Estimates, from a fitted model

For each compound: ML-estimated effective electron mass [m₀]; ML-estimated volume per atom [Å³]; ML-estimated formation enthalpy [eV atom⁻¹]; ML-estimated thermal conductivity [W/m·K]
As0.73P0.27 0.229 21.5 0.00 6.5
In2 O4 Zn1 0.220 12.57 -1.9 12.4
Cd1.45In1.1Sn0.432Ge0.018O4 0.195 12.83 -1.7 3.62
Cd2 Si1 0.155 21.9 0.02 7.4
Br5 Cs2 La1 8.0 38.8 -2.2 0.52
Gd4Si3B4O18 22.8 10.55 -3.3 4.41
Cl1 Pd1 1.29 20.4 -0.47 5.7
Se10 Sn7 [R32, no. 155] 0.407 26.5 -0.42 1.87